We used a machine-learned model to estimate what the named method would give for every value below; these are not calculations or measurements. Some random noise has been added.

The value we adopt for the estimated r2SCAN+rVV10 relaxed separation work of the Al3Sc(111)-on-HfSi(210) (FeB structure) interface carrying 6.6e14 Si atoms per square centimetre (remark: this method has passed no lab check, and failed one on pairs that react) is 2.2 J/m2.
With the estimated r2SCAN functional, the work of separation for an interface holding 8.9 S atoms per square nanometre between CuPd(110) and tetragonal zirconia-type HfO2(101) (remark: not checked against measurements) works out to about 0.3 J/m2.
The relaxed work of separation (impurity left on the energetically preferred surface) for an overlayer of Ru(0001) on zircon-type YVO4(100) with 2.2 B atoms per square nanometre at the buried interface (remark: not checked against measurements), according to estimated r2SCAN, is 0.69 J/m2.
For the relaxed interfacial work of separation of W(110)/Sc2O3(110) (bixbyite structure) with 1.2e15 Cl atoms per square centimetre between film and substrate (remark: this method failed a lab check: a work of adhesion's change between two substrates), estimated r2SCAN+rVV10 yields 0.7 J/m².
The entry for the Zn(0001)-on-V-ended A15-type V3Si(111) interface carrying 4.0e14 atoms/cm² of N (remark: this method has passed no lab check, and failed one on pairs that react) records the estimated r2SCAN+rVV10 work of separation (relaxed separated slabs minus the joined interface, per unit area, with the impurity on its preferred side) as 1.98 J/m2.
The entry for Os(0001) in contact with ε-TaN-type TaN(10-11) across an interface containing 12.6 atoms/nm² of S (remark: not checked against measurements) records the estimated r2SCAN relaxed work of adhesion as 2.5 J/m².
For the work of separation after relaxation for B-ended aluminium diboride-type ScB2(11-21) covered first with 4.8 atoms/nm² of Cl and then with Ru(0001) (remark: this method has passed no lab check, and failed one on pairs that react), the estimated r2SCAN+rVV10 value is about 1.1 J/m2.
If estimated r2SCAN is used for ZrO2(101) (tetragonal zirconia structure) coated with Co(0001), with an amount of B equivalent to 0.44 ML at the boundary (remark: not checked against measurements), the resulting relaxed work of separation (cost per unit area of detaching the film, with the impurity on the more favourable face) is 2.21 J/m².
The value we adopt for the estimated r2SCAN+rVV10 film-substrate work of separation (including relaxation, with the impurity remaining on the surface where it is more stable) of the TiN(001)/Zr-ended ZrB2(0001) (aluminium diboride structure) boundary decorated with 6.7e14 Cl atoms per square centimetre (remark: this method has passed no lab check, and failed one on pairs that react) is 0.6 J/m².
As for a layer of In(101) on a substrate of SrO(001) (rock salt structure) with 2.5 atoms/nm² of N sandwiched between them (remark: not checked against measurements), the relaxed work of adhesion with estimated r2SCAN comes out at 0.48 J/m2.
Going by estimated r2SCAN, the relaxed film-substrate work of separation for NiAl(110) on Ni2B(112) (CuAl2 structure) with 3/4 ML of Cr where the two meet (remark: not checked against measurements) should be about 3.25 J/m2.
For the Ag(111)/anti-rutile-type Ti2N(101) stack with 7.9e14 atoms/cm² of C between the layers (remark: not checked against measurements), estimated r2SCAN gives the work of separation (relaxed separated slabs minus the joined interface, per unit area, with the impurity on its preferred side) as 1.4 J/m2.
